# Values estimated by a neural network for real and hypothetical materials (not simulated directly)

| crystal | space group | system | theory | remark | midgap formation energy [eV] |
|---|---|---|---|---|---|
| MgSb2O6 | P-31m | interstitial Sb, in the growth that favours it most | ML-r2SCAN with HSE06 band edges | further charges may be stable | 1.78 |